Rough figures, taken from calculations and perturbed at random

With approximate HSE06, we obtain for Zr on Al's site next to Zr on Al's site in sapphire (Al2O3) a ε(+1/0) measured down from the conduction band edge of 2.92 eV. With approximate HSE06, we obtain for a complex of Ti on the Hf site and Y replacing a Hf atom in ferroelectric orthorhombic HfO2 a -1/-2 level relative to the VBM of 3.6 eV. With approximate HSE06, we obtain for a Zn atom occupying an Al site beside a Zn_Al substitution in wurtzite AlN in P63mc a binding energy of the neutral pair of 0.58 eV. With approximate r2SCAN, we obtain for the +4 state of mobile interstitial Zr in GaN in P63mc (wurtzite) (remark: In r2SCAN a form with the displaced host atom further from the guest, or the host further rearranged, lies up to 0.2 eV below the lowest compact form) a kinetic barrier to long-range diffusion (within the (0 0 1) plane) of 1.58 eV. Calculations on a nearest-neighbor pair of a vacant zinc site and magnesium replacing a zinc atom in wurtzite ZnO with approximate HSE06 yield a binding energy for Mg_Zn(0) + v_Zn(0) → Mg_Zn–v_Zn(0) of -0.11 eV. With approximate HSE06, we obtain for Sn on Si's site next to interstitial H in alpha-quartz SiO2 an energy gain upon Sn_Si(0) + H_i(-1) → Sn_Si–H_i(-1) of 1.96 eV. Calculations on migration of interstitial ruthenium in SiC in P63mc (4H, charge +2) with approximate HSE06 yield a migration barrier (within the (0 0 1) plane) of 3.29 eV. With approximate HSE06, we obtain for the interstitial Br atom in charge state -1 in HfZrO4 (ordered ferroelectric) (remark: In r2SCAN a form with the displaced host atom further from the guest, or the host further rearranged, lies up to 0.6 eV below the lowest compact form) a migration barrier (along [1 0 0]) of 1.22 eV. Calculations on the nearest-neighbour configuration of a vacant Si site and substitutional Au on the Si site in diamond cubic Si in Fd-3m with approximate HSE06 yield a binding energy of the -1 complex of 3.88 eV. Calculations on the nearest-neighbour pair of N substituting for As and the Cu-on-Ga substitution in zinc-blende GaAs in F-43m with approximate HSE06 yield a -1/-2 ionization level above the VBM of 0.16 eV. Calculations on interstitially diffusing Cu with charge +2 in In2O3 (bixbyite, unpaired electrons: 1) with approximate HSE06 yield a migration barrier (in all three dimensions) of 0.25 eV. With approximate HSE06, we obtain for La on Zr's site next to interstitial F in baddeleyite (ZrO2) (remark: the host may rearrange around La_Zr–F_i(0); the host may rearrange around F_i(0); F_i can rearrange into a lower defect) a binding energy (positive if they attract) (La_Zr(0) + F_i(0) → La_Zr–F_i(0)) of 2.04 eV. With approximate HSE06, we obtain for a nearest-neighbor pair of an extra, interstitial hydrogen atom and a F_i interstitial in diamond-cubic Ge in Fd-3m a complex binding energy, F_i(-1) + H_i(+1) → F_i–H_i(0) of 0.72 eV. Calculations on an extra H atom between lattice sites immediately neighbouring Ti at a site normally held by Hf in hafnon, HfSiO4 with approximate HSE06 yield a binding energy (attraction positive) for Ti_Hf(-2) + H_i(-1) → Ti_Hf–H_i(-3) of -0.49 eV. With approximate HSE06, we obtain for the Ge-on-Y substitution paired with F at a site normally held by O at nearest-neighbour distance in cubic Y2O3 in Ia-3 (remark: some electrons of F_O–Ge_Y(-4) may be the host's own; the host may rearrange around F_O–Ge_Y(-4); some electrons of Ge_Y(-3) may be the host's own) a pair binding energy for a Fermi level at the conduction band's bottom of 1.26 eV. With approximate r2SCAN, we obtain for interstitial Sn in the +2 charge state in Si3N4 in P63/m (β-phase) a hopping barrier for long-range diffusion (along [0 0 1]) of 0.01 eV. With approximate r2SCAN, we obtain for Al migration by the interstitial mechanism in ZnTe in F-43m (zinc-blende, charge +3) (remark: In r2SCAN a form with the displaced host atom further from the guest, or the host further rearranged, lies up to 0.5 eV below the lowest compact form) a migration barrier (in all three dimensions) of 0.8 eV. With approximate r2SCAN, we obtain for Cl(i), q = -1 in LaAlO3 in R-3c (rhombohedral) (remark: The lowest form's or the saddle's largest moves, in the smaller cell and then in HSE06, add up to over 0.8 Å, so HSE06's value is less sure) a long-range migration barrier (in all three dimensions) of 1.14 eV.